Machine-learning estimates, not calculations

ML-r²SCAN+rVV10 predicts that KMgH3 (100) with a Sr2Ru3O10 (10-1) overlayer (remark: this method failed a lab check: work of separation) has a work of separation of 1.4 J/m².